crystal  space group  case  theory  remark  result
Y10Sc3Nb2Rh5  Pnma  -  ML-r2SCAN  -  predicted band gap E_g 0.00 eV
Al₂SnO₅  No. 63  point defect Ni_Sn, under the most favorable growth conditions for the defect  ML-r2SCAN with HSE06 band edges  further charges may be stable  defect formation energy at mid-gap 1.11 eV
CuAl (001)/CuGaSe₂ (110) stack  -  -  ML-r2SCAN+rVV10  this method failed a lab check  work of separation 1.33 J/m²
amorphous Ni46W32Y22 oxide  -  -  ML-r2SCAN with HSE06's shift  a learned potential made the glass; this method failed a lab check  predicted Tauc optical gap 4.18 eV
amorphous 86HfO₂-8BaO-6TiO₂ (mol%)  -  -  ML-r2SCAN+rVV10  a learned potential made the glass  Young modulus 131 GPa
amorphous Si95C5 oxynitride with 28% N  -  -  ML-r2SCAN+rVV10  a learned potential made the glass  Young modulus 110 GPa
film of TiSi₂ (010) [Cmcm] on SrIn₂P₂ (0001)  -  -  ML-r2SCAN+rVV10 with HSE06 band edges  this method failed a lab check  electron Schottky barrier 0.88 eV
junction between In₀.₄₃₇₅Al₀.₅₆₂₅As₀.₄₃₇₅P₀.₅₆₂₅ and InP grown on AlAs₀.₃₁₂₅P₀.₆₈₇₅(001)  -  -  ML-HSE06+SOC  this method failed a lab check  ΔE_v (first layer relative to the second layer) -0.18 eV
SrZnO3  Pnma  -  ML-r2SCAN  -  bulk modulus B_0 106 GPa
amorphous 77.9ZnO–16.8SnO₂–5.3Ga₂O₃ (mol%)  -  -  ML-r2SCAN+rVV10  a learned potential made the glass  formation energy -1.65 eV/atom
SrRhF₆  No. 225  -  ML-r2SCAN  -  bulk modulus B_0 56 GPa
Ba₃SrIn₂Bi₂S₁₀(011̄2) surface  No. 148  -  ML-r2SCAN+rVV10  -  E_vac − E_VBM 4.97 eV
Ba₂LaBiO₆  No. 12  point defect Sn_Bi  ML-r2SCAN with HSE06 band edges  further charges may be stable  (0/-1) CTL above the VBM 1.05 eV
crystalline Ti₃AlN₄ on top of a-ZrO₂, with 7 interfacial O atoms per nm²  -  -  ML-r2SCAN  a learned potential made the glass  unrelaxed work of adhesion 5.24 J/m²
LaAuO2  R-3m  (0001) surface, from the bulk band edges  ML-r2SCAN  -  E_vac − E_VBM 4.84 eV
Si/a-GaYO₃ interface  -  -  ML-r2SCAN with hybrid band edges  a learned potential made the glass; this method failed a lab check  electron injection barrier 0.76 eV
Lu₅Fe₆Ni₂Ge₁₅(201) surface  No. 62  -  an ML model of the study of adsorption in HSE06+D4 (starting from r2SCAN's structures)  -  sulfur adsorption energy E_ads at the HSE06-D4 level -2.17 eV
WNO  No. 12  -  ML-r2SCAN+U  -  shear modulus 118 GPa
BaZn₃S₄  No. 3  -  ML-r2SCAN+rVV10  -  bulk modulus B_0 57 GPa
SrCu₃Ga₂Ru₂O₁₂  No. 6  -  ML-r2SCAN+U  -  predicted band gap E_g 0.31 eV
Sr₂PaAs₃  No. 71  -  ML-r2SCAN  -  optical dielectric constant calculated with r2SCAN 11.7
amorphous Zr₅₁N₃₂Ta₁₀B₇  -  -  ML-r2SCAN  a learned potential made the glass; the modulus is about 15% above a fully relaxed glass's  Young modulus 169 GPa
Sr2Ge7O16  P-4b2  -  ML-HSE06  -  static k value 10.1
Ag₃Ti₃S₈  No. 166  -  ML-r2SCAN  -  bulk modulus B_0 77 GPa
chlorine trifluoride  No. 51  -  ML-HSE06+D3  -  predicted band gap E_g 4.72 eV
ZrOs₂/ZnO (0001) interface  -  -  ML-r2SCAN  -  interfacial energy γ -2.79 J/m²
PuMnW₂ClO₇  No. 194  -  ML-r2SCAN+U  -  heat of formation -2.41 eV/atom
AcNiAl  No. 198  -  ML-r2SCAN  -  shear modulus 21.8 GPa
Ba₂SrZn₂  No. 65  -  ML-r2SCAN  -  electron-phonon resistivity at 300 K 59 uOhm cm
Na (110) on top of YVO₄ (110)  -  -  ML-r2SCAN+rVV10 with HSE06 band edges  -  electron Schottky barrier 0.13 eV
VMn₃Au₂Te₁₂(001) surface  No. 10  -  ML-RPBE  -  E_ads(N) from RPBE 1.73 eV
Y₃CuGeO₇  No. 173  point defect Pt_Cu  ML-HSE06  further charges may be stable  (+1/0) CTL above the VBM 2.00 eV